Neural-network predictions for known or invented materials (not calculations).

| formula | symmetry | case | theory | remark | result |
|---|---|---|---|---|---|
| Ba2Ag2TeSeF2 | P4mm, tetragonal | - | ML-r2SCAN meta-GGA | - | enthalpy of formation -2.24 eV per atom |
| YMg3P3 | Pmm2 | - | ML-r2SCAN meta-GGA | - | effective mass of holes 0.56 m_0 |
| P-3m1 Sc2C (0001)/P-3m1 CaZn2P2 (10-11) | - | - | ML-r2SCAN+rVV10 with HSE06 band edges | this method failed a lab check | Schottky barrier Φ_n 0.45 eV |
| ordered InAs0.875P0.125 | F-43m, cubic | interstitial hydrogen atom, at the allowed chemical potentials that minimize its formation energy | ML-r2SCAN+rVV10 with HSE06 band edges | further charges may be stable | defect formation energy E^f for a mid-gap Fermi level 1.35 eV |